Estimated by a model fitted to DFT

ML-predicted HSE06 predicts that a Cd_Hf substitution paired with Ti at a Zr site in Hf0.5Zr0.5O2 in hafnia's polar orthorhombic form, with Hf and Zr in alternate (001) planes has a binding energy of the -3 complex of -0.13 eV.